ZrHfBa2N4 in No. 51 / ML-r²SCAN and HSE06 / electronic dielectric constant 6.19
GaLaO3 in No. 62 / ML-HSE / electronic dielectric constant 4.33
Pb4NaRb3 in No. 127 / ML-HSE / electronic dielectric constant 11.2
C5Ti7O24 in Pc / ML-r²SCANh / electronic dielectric constant 4.10
NbUBaO6 in No. 163 / ML-r²SCAN and HSE06 / electronic dielectric constant 3.76
Li3CaCuTe3 in P21/m / ML-r²SCAN / ε_elec from r2SCAN 6.21
CuInGaPSe2 in Imm2 / ML-r²SCAN / ε_elec from r2SCAN 10.6
Be6Mg3La2As2P6 in No. 2 / ML-HSE / electronic dielectric constant 9.8
HgGa2TiO6 in C2 / ML-r²SCAN / ε_elec from r2SCAN 4.76
FrAlS2 in C2/c / ML-HSE / electronic dielectric constant 3.50
Sr2Hf3Th3GeO16 in Pnma / ML-HSE / electronic dielectric constant 4.02
TiCrSnCaO6 in No. 146 / ML-HSE06, on the structure from r²SCAN+U / electronic dielectric constant 4.89
LiCu3Re6Te3S8 in R-3c / ML-HSE / electronic dielectric constant 8.4
TlCsGe2Te3 in No. 198 / ML-r²SCAN / ε_elec from r2SCAN 9.6
CaRbF4 in No. 140 / ML-HSE / electronic dielectric constant 2.33
MoSiO4 in No. 141 / ML-r²SCAN+U and HSE06 / electronic dielectric constant 4.49